crystal, symmetry, system, method, remark, result
Pd₅Pt₃Sr₂, Aem2, -, ML-r²SCAN, -, states at Fermi level with spin-orbit coupling 0.7 per eV per atom
ZnCdCa₂S₄, I4̄2m, "vacancy on the Cd sublattice (V_Cd), at the chemical potential limit most favorable to the defect", ML-r²SCAN with HSE06 band edges, further charges may be stable, formation energy with Fermi level at valence band top (charge +2) 0.5 eV
BiZr₃La, Imma, -, ML-r²SCAN, -, formation energy with spin-orbit coupling -0.3 eV/atom
Y₅Si₄, P2₁/c, -, ML-r²SCAN, -, zero point energy 34 meV/atom